Approximate values: calculated results with some random noise added.

The value we adopt for the approximate r²SCAN intergranular segregation free energy of Co in Cu at 550 K is -0.13 eV.
The binding energy of the complex (Fermi level in the middle of the gap, energy cost of separating the pair) obtained with approximate HSE for Ge on Zr's site next to N on O's site in monoclinic ZrO2 (P21/c) is 0.12 eV.
The short answer is that the approximate r²SCAN+rVV10 with HSE06 band edges barrier height for holes going from the film to the substrate for I-42d CuGaSe2(110) on F-43m BP(110) is -0.2 eV.
In this work, the three-dimensional migration energy for vanadium diffusing interstitially in diamond-cubic Ge (Fd-3m, no. 227, q = +1, unpaired electrons: 4) at the approximate HSE level is 0.82 eV.
Method: approximate r²SCAN; property: binding energy of the complex ((v_S–v_Zn)^-2 from v_S^0 + v_Zn^-2, energy cost of separating the pair); structure: a defect pair of a missing zinc atom and a missing sulfur atom in sphalerite (ZnS); value: 1.24 eV.
In this work, the barrier height for electrons going from the bottom layer to the top layer for a PbO/Bi2Te2S heterobilayer at the approximate r²SCAN+rVV10 with HSE06 band edges level is about 3.7 eV.
Q: What is the approximate r²SCAN binding energy of the complex ((Si_Al–v_O)^-3 from Si_Al^-3 + v_O^0, energy cost of separating the pair) for a defect pair of a missing oxygen atom and silicon on the aluminum site in alpha-Al2O3 (remark: Si_Al–v_O(-3) can rearrange into a lower defect; Si_Al–v_O can rearrange into a lower defect; some electrons of Si_Al(-3) may be the host's own)? A: about 2.86 eV.
The predicted partitioning energy (bulk Ge minus bulk Si0.25Ge0.75) for interstitial lithium at the interface of germanium grown on (001)-oriented Si0.25Ge0.75 (at a coverage of 1.59 × 10¹⁴ atoms cm⁻²) (remark: the alloy is an ordered stand-in), using approximate r²SCAN, is 0.02 eV.
Checked the approximate HSE06 with spin–orbit coupling barrier height for holes going from the first layer to the second layer for AlP/In0.25Ga0.75P on GaAs(110) and got -0.50 eV.
Modelling a defect pair of titanium on the zirconium site and scandium on the zirconium site in monoclinic ZrO2 (P21/c, no. 14) with approximate PBE0, one finds that the binding energy of the complex ((Sc_Zr–Ti_Zr)^0 from Sc_Zr^0 + Ti_Zr^0, energy cost of separating the pair) is about 0.57 eV.
The predicted (0/-1) level relative to the valence band maximum for a defect pair of oxygen in an interstitial position and phosphorus on the silicon site in beta-Si3N4 (P63/m, no. 176), using approximate HSE, is 1.1 eV.
At the approximate PBE0 level, the binding energy of the complex ((Sn_Zn–Sn_Zn)^+4 from Sn_Zn^+2 + Sn_Zn^+2, energy cost of separating the pair) for Sn on Zn's site next to Sn on Zn's site in wurtzite ZnO (P63mc) (remark: Sn_Zn–Sn_Zn(+4) may not be converged) is -0.88 eV.
We consider LaNbO4/Si (remark: a learned potential made the glass; this method failed its lab check), for which the approximate r²SCAN with hybrid band edges electron tunneling barrier is about 0.7 eV.
We report the approximate r²SCAN+rVV10 work per unit area to separate the interface into two free surfaces for R-3c RhF3(01-12) on P63mc ZnO(10-10) as 1.31 J m⁻².
The approximate r²SCAN prediction for the interface segregation energy E_seg with respect to bulk Si of Sb replacing Ge or Si at the interface between Si0.75Ge0.25 and the Si(001) substrate (at a coverage of 1.69 × 10¹⁴ atoms cm⁻²) (remark: the alloy is an ordered stand-in) is about -0.1 eV.
